Please note that all values here are machine-learned estimates of the indicated method's results, not actual calculations or measurements. Some random noise has been added.

For the incremental interstitial binding energy of germanium containing the Pd interstitial attached to the C4V complex (remark: all defects neutral), surrogate HSE06 yields 2.3 eV.
Evaluating the pairwise binding energy for a pair of adjacent defects in Ge (Fd-3m) comprising the Fe_i defect and the Ta_i defect (remark: all defects neutral) with surrogate HSE06 gives 1.66 eV.
Our surrogate HSE06 estimate of the defect-pair binding energy for substitutional Cr on the Ge site in the first coordination shell of Cd substituting for Ge in SiGe, ordered as zinc blende (the real alloy is random) (remark: all defects neutral) is 0.6 eV.
According to surrogate r2SCAN, the dopant segregation energy (best interface site relative to the semiconductor interior, negative if the interface is preferred) for the H interstitial at the interface that Si(111) forms with Nb3Ga (relaxed from COD 1522559) (remark: an idealized interface) equals about -0.99 eV.
The surrogate HSE06 data give the pair binding energy for an extra B atom between lattice sites in the first coordination shell of Br occupying one O site in polar orthorhombic HfO2 (remark: all defects neutral) as about -0.51 eV.
Density functional theory with surrogate HSE06 puts the binding energy of the added interstitial for interstitial B held at the vacancy-centred SeV cluster in silicon (remark: all defects neutral) at about 5.89 eV.
Density functional theory with surrogate r2SCAN puts the dopant segregation energy for an interstitial Mo atom where Ni (fcc) meets Si(001) (remark: an idealized interface) at about -2.20 eV.
When Sb at a site normally held by S next to one Hf atom adsorbed on the sheet in monolayer MoS2 is treated with surrogate HSE06, the neutral-pair binding energy (positive when the pair is more stable than its separate neutral parts) is about 0.46 eV.
